ML estimates for known or invented materials

Crystal; Space group; Theory; Estimated band gap [eV]
Bi₉Co₁₅Y₁₀La₆S₅; No. 2; ML-hybrid DFT (HSE06); 0.00
Al₄MgLu₂Te₄S₆; No. 164; ML-HSE06+D3; 2.59
Li₄GaCr₃O₈ (lithium gallium chromium oxide); No. 10; ML-hybrid DFT (HSE06); 5.02
AcRe2O8Br; C2/m; ML-DD-RSH-CAM with spin-orbit coupling; 5.77